crystal & symmetry & theory & E_vac − EF [eV] \\
\hline
(100)-oriented CuSbTl3 surface & #12 & ML-r2SCAN+rVV10 & 3.64 \\